Estimates from a network trained on simulations for materials that may not exist:

| crystal | symmetry | theory | ρλ [×10⁻¹⁶ Ω m²] |
|---|---|---|---|
| Sc12PdTl3 | P4/mmm | ML-r2SCAN | 33.6 |
| monoclinic Ag₂Au₆Ge | C2/m, no. 12 | ML-r2SCAN | 13.8 |
| Ba2Ag9Au | P-1 | ML-r2SCAN | 21.8 |
| orthorhombic AlCu₄Mg₅NiSi₂ | Imma, no. 74 | ML-r2SCAN | 17.0 |